Estimates, from a fitted model

For each compound: ML-estimated thermal conductivity [W/m·K]; ML-estimated volume per atom [Å³]
LuBr3, 1.48 33.2
CoSb2.97Bi0.03, 8.6 23.3
CsK5Te3, 1.29 46.4
PScSe4, 2.56 25.1
ZnSnP1.88As0.12, 5.4 22.7
Cs4Na2CrIn2Cl15, 0.55 29.1
Ho1.98Cu0.02O3, 8.2 14.76
RbLiH2C2O4, 1.38 12.45
KSbTe2, 0.80 35.5
K5LaZr2IrO10, 1.63 15.90
La1.34Bi0.66S3, 0.87 24.3
Hf2Ni2Sn0.9Ga0.1, 13.6 16.69
Dy6PbW6S22, 1.97 21.0
ScRuAs, 12.5 16.21
TaAl3NiO8, 3.85 9.65
Al0.69B0.31N, 20.3 9.30